| formula | theory | remark | Young's modulus [GPa] |
|---|---|---|---|
| amorphous Zn45Al26Hf19In10 oxide | ML-r2SCAN+rVV10 | a learned potential made the glass | 115 |